Task: estimate the ML-r²SCAN result for CaBe2Ge2-type NdNi2As2.
Answer: lightness (L*) 75.3

Q: What does ML-r²SCAN give for Th4Ru2InSn4 [C2/m, No. 12]?
A: The atomic volume is 25.7 Å³ per atom.

Task: estimate the ML-r²SCAN result for Pd2NbGa [P4/mmm, No. 123].
Answer: interband contribution to ε2 at 5 eV 9.9

Task: estimate the ML-r²SCAN+U result for MgSr7MnTi7O24 [R3m, No. 160] (300 K).
Answer: median phonon group velocity (heat-carrying modes) 3.38 km/s

Task: estimate the ML-r²SCAN+rVV10 result for Y3Pd2 [I4/mmm, No. 139].
Answer: reflectivity at the dip 28.1 %

Q: What does ML-r²SCAN give for LaIrMgAl [R3m, No. 160]?
A: The N(EF) with SOC is 0.567 per eV per atom.

Q: What does ML-r²SCAN give for Zr2Ni3Al [P6_3/mmc, No. 194]?
A: The lowest Drude plasma frequency is 2.74 eV.

Task: estimate the ML-HSE result for the Zr3Zn5Ge2N10 (001) surface [P1, No. 1] (from the bulk band edges).
Answer: electron affinity χ 2.73 eV

Task: estimate the ML-r²SCAN result for Sb3AuHf2Sn3 [P-62m, No. 189].
Answer: visible transmittance T_vis at a film thickness of 10 nm 16.4 %

Q: What does ML-r²SCAN+rVV10 shifted to the HSE06 gap give for RbTlB2Cl8 [I4cm, No. 108]?
A: The ideal solar cell efficiency η (thickness L = 0.5 μm, direct absorption) is 0.0 %.

Task: estimate the ML-r²SCAN shifted to the HSE06 gap result for double perovskite Sm2NiMnO6.
Answer: optical birefringence at 589 nm 0.043

Q: What does ML-r²SCAN+U+rVV10 give for Bi3MnO6 [Cmc21]?
A: The maximum local moment m_max is 3.27 μ_B.

Task: estimate the ML-r²SCAN+rVV10 result for Cu2Bi7TePd [I-4m2].
Answer: visible transmittance T_vis at a film thickness of 10 nm 19.4 %

Task: estimate the ML-r²SCAN+rVV10 result for VHSe2 [R3m, No. 160].
Answer: effective hole mass parallel to the ab plane 1.12 m₀

Q: What does ML-r²SCAN shifted to the HSE06 gap give for CaHfSc2Al2N6 [Ccc2, No. 37]?
A: The refractive index in the long-wavelength limit is 2.44.

Q: What does ML-r²SCAN give for Mo3NbV4 [Cmmm, No. 65]?
A: The lightness (L*) is 81.7.

Q: What does ML-r²SCAN+U give for GaCrO3 [Cmcm]?
A: The F_vib(1000 K) is -166 meV/atom.

Task: estimate the ML-r²SCAN+rVV10 shifted to the HSE06 gap result for NaKEu2Bi2 [P4mm].
Answer: linear absorption coefficient (direct transitions, 589 nm) 13.0 per μm

Task: estimate the ML-r²SCAN result for Cs2LiPO4 [Cmc21].
Answer: mean sound velocity vm 2.07 km/s

Task: estimate the ML-r²SCAN result for the MnCo2Se4 (20-1) surface [C2/m, No. 12].
Answer: mean of the two principal surface stresses (tension positive) 0.97 N/m

Q: What does ML-r²SCAN give for HfMo2In2Ba2 [P63/mmc]?
A: The maximum local moment m_max is 0.368 μ_B.

Q: What does ML-r²SCAN give for Ba7Au3 [P63mc]?
A: The optical reflectivity R at 633 nm is 65.0 %.

Task: estimate the ML-r²SCAN+rVV10 shifted to the HSE06 gap result for Cs2InBr5 [I4mm, No. 107].
Answer: ideal solar cell efficiency η (thickness L = 0.5 μm, direct absorption) 0.2 %

Task: estimate the ML-r²SCAN result for a neutral vacant potassium site in K2Ca(HF2)4 [P4/nnc, No. 126] (K-rich).
Answer: ΔEf without atomic relaxation 8.3 eV

Task: estimate the ML-r²SCAN result for Ca18Al4Si2O3 [Pm, No. 6].
Answer: F_vib(298 K) -16 meV/atom

Task: estimate the ML-r²SCAN result for Y10NiSi5 [Fmm2, No. 42].
Answer: density of states at the Fermi energy 0.584 per eV per atom

Q: What does ML-r²SCAN give for CaSnIrO6 [P-31c]?
A: The minimum phonon thermal conductivity is 1.09 W/mK.

Q: What does ML-r²SCAN+rVV10 give for Sr2Ag4BiN3 [P-4m2]?
A: The universal anisotropic index is 1.21.

Task: estimate the ML-r²SCAN+U result for Ba2CaGaMn2F14 [C2/c, No. 15].
Answer: θD 336 K

Task: estimate the ML-r²SCAN+rVV10 result for Sc6Cu2Al [Immm, No. 71].
Answer: lightness (L*) 78.6

Q: What does ML-r²SCAN+U give for Tl4Ni3MnO8 [C2/m]?
A: The E(VB) − E(VB−1) in the spin channel of the valence-band maximum is 0.104 eV.

Q: What does ML-r²SCAN give for Rb7In3Te3As2O22 [I4/m, No. 87]?
A: The electron effective mass me* along the c direction is 0.36 m₀.